At the ML-r2SCAN level, AlCuO2(01-12) surface [R-3m, #166] shows an ionization energy of 4.80 eV. According to ML-r2SCAN+rVV10 with HSE06 band edges, K3Bi(10-10)/Cu2CdSiS4(010) has a valence band lineup (film measured from the substrate) of 2.19 eV. According to ML-r2SCAN on a learned potential's paths, migration of the Ni vacancy in CuNi [C2/c, #15] (path: the easiest) has a migration barrier of 1.06 eV. According to ML-r2SCAN with HSE06's shift, amorphous 96B2O3-4La2O3 (mol%) (remark: a learned potential made the glass; this method failed a lab check) has a predicted E_g (Tauc) of 7.40 eV. At the ML-r2SCAN level, the Ti_Rh + Rh_Ti antisite pair in Ti2Rh5Al [Pbam, #55] (charge: 0) shows an energy required to interchange two atoms on nearby lattice sites of 1.56 eV. At the ML-r2SCAN+rVV10 level, a film of Hf2N2S(01-11) on Y3TaO7(110) (remark: this method failed a lab check) shows a work of separation of 1.92 J m⁻². According to ML-r2SCAN, an isolated Ba impurity in hafnium metal [I-43m, #217] has an E_sol relative to the pure solute element of 2.99 eV. At the ML-r2SCAN+rVV10 level, CeSeCl [P21/c, #14] shows an average electron effective mass of 27.2 mₑ.